# Approximate values from a learned model for materials that may not exist (not calculations)

Sr2Ba2Ge5O12 in I-42m by ML-r²SCAN0 => static k value 10.1
BeGeTeO6 in P42nm by ML-r²SCAN+U, with HSE06's ε∞ => static k value 10.6
C2S (Ca2SiO4) in Fddd by ML-r²SCAN+U and HSE06 => static k value 8.4
Be2MgAs2 in Pmmm by ML-HSEsol => static k value 18.7
Al2HgSe4 in I-4 by ML-r²SCAN => static k value 10.9
HgCu2SiTe3Se in Cm by ML-r²SCAN and r²SCAN+rVV10 => static k value 16.8
KBS4O14 in Cc by ML-HSE => static k value 4.74
NbRbS6 in Cc by ML-r²SCAN => static k value 8.3
MoSbS4 in P21/c by ML-r²SCAN and r²SCAN+rVV10 => static k value 15.6
Al2YLaO6 in R3 by ML-r²SCAN => static k value 24.0
In2Ca2Te4P2F in P-1 by ML-r²SCAN and r²SCAN+rVV10 => static k value 16.0
Li2B6O9F2 in Cc by ML-r²SCAN => static k value 4.63
GaScNa2S4 in I-4 by ML-r²SCAN => static k value 8.0
strontium nitride hydride (Sr2NH) in R-3m by ML-r²SCANh => static k value 17.6
ordered Zr0.125Ti0.875V2O7 in R-3 by ML-r²SCAN0 => static k value 27.7
Sb3FeMo2O12 in C2/c by ML-r²SCAN+U, with HSE06's ε∞ => static k value 18.8
W2Sn6HfS12 in Pbam by ML-r²SCAN and r²SCAN+rVV10 => static k value 24.1
LiBePO4 in Ibam by ML-r²SCAN+U, with HSE06's ε∞ => static k value 5.56
ThLiCsSe3 in Cmcm by ML-r²SCAN+rVV10 and HSE06 => static k value 10.7
WPb4ZnTiZrO13 in P-1 by ML-HSE => static k value 87
KCrCl3 in P-1 by ML-r²SCAN+U+rVV10 and HSE06 => static k value 6.53
MnH2Br3N in P-1 by ML-r²SCAN => static k value 7.7
PbCuLi2SrF10 in P63mc by ML-r²SCAN => static k value 8.7
Ca3CdO4 in Pmmn by ML-r²SCAN => static k value 9.3
K4Rb2U3O12 in Pbam by ML-r²SCAN => static k value 11.7
IrSnNd3S7 in P63 by ML-r²SCAN and HSE06 => static k value 16.4
LuBO3 in R32 by ML-r²SCAN => static k value 10.5
WCuCs3SeS4 in P21/m by ML-r²SCANh => static k value 6.09
NiSc2O4 in Fd-3m by ML-r²SCAN => static k value 16.3
Er2Te4S11 in C2/c by ML-r²SCAN => static k value 28.4
thallium gallium diselenide (TlGaSe2) in I4/mcm by ML-r²SCAN and r²SCAN+rVV10 => static k value 29.8
Ga3LaMgOTe6 in P21 by ML-r²SCAN => static k value 12.8